Calculated results with some random noise added

Task: estimate the approximate HSE06 result for F on N's site next to Li on Ga's site in hexagonal GaN.
Answer: complex binding energy for total charge 0 2.98 eV

Q: What does approximate r2SCAN give for diffusing Cr interstitials with charge 0 in SiC (4H) (remark: At the highest saddle the closed shell isn't the lowest electronic state; If the spin changes on the way, to 2 unpaired electrons, the barrier in r2SCAN in the smaller cell could be as low as 3.01 eV; If the spin changes on the way, to 4 unpaired electrons, the barrier in r2SCAN could be as low as 2.60 eV; If the spin changes on the way, to 4 unpaired electrons, the barrier in HSE06 could be as low as 2.50 eV)?
A: The energy barrier for diffusion (excluding formation) (within the (0 0 1) plane) is 3.36 eV.